Approximate values from a learned model for materials that may not exist (not simulated directly).

We ran ML-r²SCAN shifted to the HSE06 gap on LiSbF6 (space group R-3m, no. 166) and found that its constringence is 91.
When CaLa(O2)2F (space group Pnma, no. 62) is calculated with ML-HSE06, the estimated SOC-corrected minimum direct gap is 4.99 eV.
When Cs5Co2Te2 (space group Cmcm, no. 63) is calculated with ML-r²SCAN, the width of the magnon spectrum is 66 meV.
When La2ZnGa2Au (space group P6_3/mmc, no. 194) is calculated with ML-r²SCAN, the longitudinal elastic wave velocity (vl) is 3.84 km/s.
We ran ML-r²SCAN on MgMnAl11 (space group C2/m, no. 12) (remark: probably metallic, and in good metals electrons carry most of the heat) and found that its theoretical minimum κL is 1.23 W m-1 K-1.
When Lu5MgSe4 (space group C2/m, no. 12) is calculated with ML-r²SCAN+rVV10, the total solar absorptance of an opaque surface is 47.2 %.
We ran ML-r²SCAN with HSE06's shift on amorphous Al66Fe34 oxynitride with 24% N (remark: a learned potential made the glass; this method failed a lab check) and found that its refractive index at 633 nm is 1.941.
When SbSCl (space group Pnma) (at 300 K) is calculated with ML-r²SCAN+rVV10, the Γ_4ph as a percentage of Γ_total for heat-carrying phonons is 14.5.